Estimated by a model fitted to DFT

When P4/nmm InBi(001) on P63/mmc Co(0001) is calculated with surrogate r2SCAN+rVV10, the work of separation is 1.19 J/m².

We ran surrogate r2SCAN+rVV10 on VP (10$\bar{1}$0) (P6$_{3}$/mmc) on top of LaCuOS (001) (P4/nmm) (remark: this method failed a lab check: work of separation) and found that its work of separation is 1.35 J/m².

We ran surrogate r2SCAN+rVV10 on KF (100) (Fm$\bar{3}$m) on top of AgBr (100) (Fm$\bar{3}$m) and found that its work of separation is 0.33 J/m².

When Co$_{2}$MnGe (110) (Fm$\bar{3}$m) on top of InGaN$_{2}$ (100) (Pmc2$_{1}$) [wurtzite (11-20)] is calculated with surrogate r2SCAN+rVV10 (remark: this method failed a lab check: work of separation), the work of separation is 2.41 J/m².

When TiRe (100) (Pm$\bar{3}$m) on top of Ti (10$\bar{1}$1) (P6$_{3}$/mmc) is calculated with surrogate r2SCAN+rVV10, the work of separation is 6.37 J/m².

When MoB (001) (I4$_{1}$/amd) on top of NdGa$_{2}$ (0001) (P6/mmm) is calculated with surrogate r2SCAN+rVV10, the work of separation is 3.31 J/m².

When TlBr (110) (Pm$\bar{3}$m) on top of CaIn$_{2}$P$_{2}$ (10$\bar{1}$0) (P6$_{3}$/mmc) is calculated with surrogate r2SCAN+rVV10, the work of separation is 0.39 J/m².

We ran surrogate r2SCAN+rVV10 on BeO$_{2}$H$_{2}$ (011) (P2$_{1}$2$_{1}$2$_{1}$) on top of KSmS$_{2}$ (10$\bar{1}$4) (R$\bar{3}$m) and found that its work of separation is 0.62 J/m².

We ran surrogate r2SCAN+rVV10 on Ir (100) (Fm$\bar{3}$m) on top of Ru$_{5}$Si$_{3}$ (010) (Pbam) and found that its work of separation is 5.43 J/m².

We ran surrogate r2SCAN+rVV10 on KNbO$_{3}$ (010) (Amm2) on top of Cu$_{2}$WS$_{4}$ (001) (I$\bar{4}$2m) and found that its work of separation is 0.31 J/m².

We ran surrogate r2SCAN+rVV10 on Cu$_{3}$Sn (001) (Pmmn) on top of MnO$_{2}$ (100) (P4$_{2}$/mnm) (remark: this method failed a lab check: work of separation) and found that its work of separation is 1.46 J/m².

We ran surrogate r2SCAN+rVV10 on Nb$_{2}$C (100) (Pnma) on top of HoN (100) (Fm$\bar{3}$m) (remark: this method failed a lab check: work of separation) and found that its work of separation is 2.66 J/m².

When P-421c Pd4S(100) on P63mc AlN(11-20) is calculated with surrogate r2SCAN+rVV10 (remark: this method failed a lab check: work of separation), the work of separation is 2.63 J/m².

When Fd-3m ZnGa2O4(100) on Fm-3m LiF(100) is calculated with surrogate r2SCAN+rVV10, the work of separation is 0.48 J/m².

When SrMg$_{2}$As$_{2}$ (10$\bar{1}$1) (P$\bar{3}$m1) on top of LuNiSb (110) (F$\bar{4}$3m) is calculated with surrogate r2SCAN+rVV10, the work of separation is 0.99 J/m².

We ran surrogate r2SCAN+rVV10 on a Ce (001)/TiB (101) stack (remark: this method has passed no lab check, and failed one on pairs that react) and found that its work of separation is 3.35 J/m².